However they are worded, all statements below give machine-learned estimates of the named method's results, not calculations or measurements. Some random noise has been added.

For Ni(111) bonded to Al2O3(100) (β-gallia structure) with 0.50 ML of O in between (remark: this method failed a lab check: a work of adhesion's change between two substrates), ML-estimated r2SCAN+rVV10 gives the film-substrate work of separation (including relaxation, with the impurity remaining on the surface where it is more stable) as about 0.7 J/m2.
ML-estimated r2SCAN interfacial work of separation for the Cu(111)/N-ended tungsten carbide-type TaN(0001) junction incorporating 0.11 ML of S (remark: not checked against measurements): about 1.13 J/m².
As for the W(110)/HfO2(110) (polar orthorhombic hafnia structure) boundary decorated with 6.8e14 atoms/cm² of O (remark: not checked against measurements), the work of separation (relaxed, with the impurity staying on whichever surface gives the lower energy) with ML-estimated r2SCAN comes out at 1.3 J/m2.
ML-estimated r2SCAN puts the separation energy per unit area (after relaxation, impurity kept on the side that minimizes the energy) for Os(0001) bonded to ZrO2-ended BaZrO3(001) (cubic perovskite structure) with Cl at a dose of 1.2e15 cm^-2 in between (remark: not checked against measurements) at about 0.22 J/m2.
We consider a film of Pd(111) on rutile-type RuO2(110) with 7.7 H atoms per square nanometre at the interface (remark: this method has passed no lab check, and failed one on pairs that react), for which the ML-estimated r2SCAN+rVV10 relaxed work of separation (cost per unit area of detaching the film, with the impurity on the more favourable face) is 1.30 J/m2.
Modelling Ir(111) on scheelite-type CaWO4(001) with 1.3e15 N atoms per square centimetre where the two meet (remark: this method failed a lab check: a work of adhesion's change between two substrates) with ML-estimated r2SCAN+rVV10, one finds that the work of separation is 0.4 J/m².
Density functional theory with ML-estimated r2SCAN+rVV10 puts the relaxed separation energy per unit area for Ru(0001) on γ-LiAlO2-type LiAlO2(100) with 0.87 ML of H between them (remark: this method failed a lab check: a work of adhesion's change between two substrates) at 0.50 J/m².
